| formula | space group | case | functional | result |
|---|---|---|---|---|
| FeZn₁₃ deposited on AlGaN₂(101̄0) | - | - | ML-DFT-r2SCAN | interfacial energy γ 1.53 J m⁻² |
| Sb | R3̄m, no. 166 | dilute-limit Hf incorporation | ML-r²SCAN+rVV10 | E_sol relative to the pure solute element 0.71 eV |